Surrogate-model predictions

2H-tungsten disulphide, C_S-La_W pair; estimated HSE06; binding energy Eb for (C_S–La_W)^{+} from C_S^{0} + La_W^{+} (positive = bound): 1.37 eV
gallium(III) phosphide (F-43m), gallium-vacancy-assisted migration of gallium-site antimony, zinc-blende, singly negative; estimated r2SCAN; migration barrier: 2.38 eV
hexagonal La2O3 (P-3m1), C on La's site next to Si on La's site; ML-HSE06; binding energy Eb for (C_La–Si_La)^{5+} from C_La^{4+} + Si_La^{+} (positive = bound): 0.71 eV
alpha-stannous oxide, Be_Sn-N_O pair; estimated HSE06; binding energy Eb for (Be_Sn–N_O)^{-} from Be_Sn^{0} + N_O^{-} (positive = bound): 0.18 eV
tantalum mononitride (P-6m2), nitrogen-vacancy-assisted migration of nitrogen-site palladium, WC-type; estimated r2SCAN; migration barrier: 4.71 eV
lanthanum aluminum oxide (R-3c), Fe_i diffusion, rhombohedral, net charge 0; surrogate r2SCAN; migration barrier: 1.13 eV
β-gallia (C2/m), Ba_Ga-Cl_O pair; estimated HSE06; binding energy Eb for (Ba_Ga–Cl_O)^{+} from Ba_Ga^{0} + Cl_O^{+} (positive = bound): 0.42 eV
monoclinic zirconium oxide (P21/c), Hf_Zr-O_Zr pair; ML-predicted HSE06; binding energy Eb for (Hf_Zr–O_Zr)^{3-} from Hf_Zr^{0} + O_Zr^{3-} (positive = bound): 0.2 eV